Learned estimates of DFT results for real and hypothetical materials:

With ML-r2SCAN meta-GGA, we obtain for the Na2MnSe3 (110) surface (C2/m) a VBM depth below vacuum of 4.65 eV. Calculations on the YRh3S6 (0001) surface (P-31c) with ML-r2SCAN+rVV10 yield a VBM depth below vacuum of 3.56 eV. With ML-r2SCAN meta-GGA, we obtain for the H18C26N7Cl3O10 (100) surface (P1) a VBM depth below vacuum of 5.78 eV. With ML-r2SCAN+rVV10, we obtain for the RbMnScSe3 (010) surface (Cmcm) a VBM depth below vacuum of 2.79 eV. Calculations on the Ac2Y8Hf2Ge2O23 (11-3) surface (P21/c) with ML-r2SCAN meta-GGA yield a VBM depth below vacuum of 5.77 eV. Calculations on the Ca(ClO4)2 (0001) surface (P-3) with ML-r2SCAN meta-GGA yield a VBM depth below vacuum of 8.78 eV. With ML-r2SCAN meta-GGA, we obtain for the AgTaWO6 (0001) surface (P312) a VBM depth below vacuum of 5.98 eV. Calculations on the (1-30) surface of CaFeAsO5 (P-1) with ML-r2SCAN meta-GGA yield a VBM depth below vacuum of 6.40 eV. Calculations on the YOsO3 (130) surface (Cmcm) with ML-r2SCAN meta-GGA yield a VBM depth below vacuum of 3.41 eV. With ML-r2SCAN meta-GGA, we obtain for the Cs2Bi4Se7 (001) surface (P21/m) a VBM depth below vacuum of 5.04 eV. With ML-r2SCAN+rVV10, we obtain for the TlSrVS4 (100) surface (P21/m) a VBM depth below vacuum of 5.92 eV. Calculations on the InHfSbS5 (010) surface (Pnma) with ML-r2SCAN meta-GGA yield a VBM depth below vacuum of 6.13 eV. With ML-r2SCAN meta-GGA, we obtain for the LiAlHfSe4 (100) surface (P4122) a VBM depth below vacuum of 6.02 eV. With ML-r2SCAN meta-GGA, we obtain for the (110) surface of BeAl2O4 (I-4) a VBM depth below vacuum of 7.33 eV. Calculations on the (201) surface of Ba4Zn4SeO11 (C2) with ML-r2SCAN meta-GGA yield a VBM depth below vacuum of 4.24 eV. Calculations on the CdInAsS (11-20) surface (P3m1) with ML-r2SCAN+rVV10 yield a VBM depth below vacuum of 5.50 eV.